Estimated by a model fitted to DFT

## InGaP2 (100) [zincblende (110)]/Sr2Nb2O7 (010) interface
estimated r2SCAN+rVV10 results
work of separation: 0.85 J m⁻²

## Au (001) in contact with AlPO4 (10−12) (berlinite type)
estimated r2SCAN+rVV10 results
remark: this method failed a lab check: a work of adhesion's change between two substrates
work of separation: 0.39 J m⁻²

## Zr2InN (10-10)/NbP (103) interface
estimated r2SCAN+rVV10 results
work of separation: 2.4 J m⁻²

## Pm-3m ErMg(111) on I-42d CuAlSe2(101)
estimated r2SCAN+rVV10 results
remark: this method failed a lab check: work of separation
work of separation: 2.32 J m⁻²

## LaZn (110)/Ti3Ge (110) interface
estimated r2SCAN+rVV10 results
work of separation: 2.27 J m⁻²

## MnPt (001)/Bi (0001) interface
estimated r2SCAN+rVV10 results
work of separation: 1.67 J m⁻²

## P4/mmm FePt(100) on F-43m GaP(110)
estimated r2SCAN+rVV10 results
remark: this method failed a lab check: work of separation
work of separation: 2.59 J m⁻²

## PrH2 (111)/Ta2Si (211) interface
estimated r2SCAN+rVV10 results
work of separation: 2.27 J m⁻²